- Na3TaSe3S [R3m, rhombohedral], Pr atom occupying a Na lattice site, under the most favorable growth conditions for the defect: ML-r²SCAN+rVV10 with HSE06 band edges (remark: further charges may be stable) E_form (EF at midgap) 1.9 eV
- amorphous Sb92Al8 oxide: ML-r²SCAN (remark: a learned potential made the glass) ΔEf -1.9 eV per atom
- amorphous Si17.8Ti8.7Ta5.8O67.6: ML-HSE06 (remark: a learned potential made the glass) predicted band gap (tail states included) 4.7 eV
- Ag2NiPdF6 [P-1, triclinic]: ML-r²SCAN+U CBM effective mass 3 m0
- ordered Hg0.25Cd0.75Te [P-43m, cubic], Hg interstitial migration, ion charge: 2, path: the easiest: ML-HSE06 on a learned potential's paths migration barrier Em 0.6 eV
- SrAg2Te2 [I4/mmm, tetragonal]: ML-r²SCAN+rVV10 ΔEf -0.8 eV per atom
- trigonal lanthanum oxyselenide (01-11) contacted by WC-type molybdenum phosphide (10-11): ML-r²SCAN+rVV10 with HSE06 band edges (remark: this method failed a lab check) electron Schottky barrier 1.3 eV
- FeCoPt [Pbam, orthorhombic], neutral missing Co atom, under cobalt-rich conditions: ML-r²SCAN E_form 1.5 eV
- ordered SrHf0.5Zr0.5O3 [P21/c, monoclinic], Cr atom occupying a Zr lattice site: ML-r²SCAN with HSE06 band edges (remark: further charges may be stable) (+1/0) donor level above the valence band 1.7 eV
- cubic ScPdSb(110) contacted by cubic MgPd(110): ML-r²SCAN+rVV10 with HSE06 band edges (remark: this method failed a lab check) electron Schottky barrier 0.4 eV
- YHf2N3 [Pnma, orthorhombic]: ML-r²SCAN predicted band-gap energy 0.0 eV
- amorphous Hf19.5Zr8.4Si3.7Y2O66.3: ML-r²SCAN+rVV10 (remark: a learned potential made the glass) energy of formation -3.6 eV per atom